Rough figures, taken from calculations and perturbed at random.

For the valence band discontinuity ΔE<sub>v</sub> (positive if higher in β-Al<sub>0.25</sub>Ga<sub>1.75</sub>O<sub>3</sub>) for β-Al0.25Ga1.75O3/β-Ga2O3 on β-Ga2O3(−201) (remark: this method failed a lab check: barrier for holes), the approximate dielectric-dependent hybrid + SOC value is -0.33 eV.
Evaluating the change in electron Schottky barrier height for silicon contacted by amorphous Ti<sub>0.50</sub>Si<sub>0.50</sub> (sample 14) with Se in place of Si at site 1 of plane 2 (4 neighboring Si atoms) with approximate HSE06 + SOC gives about -0.01 eV.
Estimated change in the band discontinuities ΔE<sub>v</sub> and ΔE<sub>c</sub> (AlAs minus GaAs) for Bi in place of As at the interface of AlAs on GaAs(001) (1.56×10¹⁴ per cm²) (approximate DFT (r2SCAN)): -0.02 eV.
In the approximate hybrid DFT (HSE06) description of the Sn<sub>Ge</sub>-N<sub>Ge</sub> associate in Ge, the pairing energy (positive means attraction) for neutral defects is 0.8 eV.
If you need the change in electron Schottky barrier height for the Si/amorphous Ti<sub>0.50</sub>Si<sub>0.50</sub> interface (sample 7) with Al in place of Si at site 3 of layer 2 (neighboring atoms: 1 Ti and 4 Si), approximate HSE06 + SOC gives 0.37 eV.
The unrelaxed separation energy per unit area for a Ti (0001) contact to ML PdS<sub>2</sub> (remark: the sheet didn't stay whole), according to approximate r2SCAN+rVV10, is 7.24 J/m².
For the barrier to migration in the [1 0 0] direction for the carbon–vacancy pair moving on the oxygen sublattice in zircon-type O<sub>4</sub>SiZr (I4<sub>1</sub>/amd, #141, q = 0) (remark: In r2SCAN a form with the empty site further from the guest, or the host further rearranged, lies up to 0.8 eV below the lowest compact form), the approximate DFT (r2SCAN) value is about 1.58 eV.
The predicted E<sub>m</sub> in the (0 0 1) plane for the nitrogen–vacancy pair moving on the sulfur sublattice in bulk 2H-S<sub>2</sub>W (P6<sub>3</sub>/mmc, #194, q = +1), using approximate hybrid DFT (HSE06), is about 3.50 eV.
The approximate hybrid DFT (HSE06) result for the pairing energy (positive means attraction) for Fermi level at the conduction band minimum of the H<sub>i</sub>-H<sub>i</sub> associate in GaN is 0.56 eV.
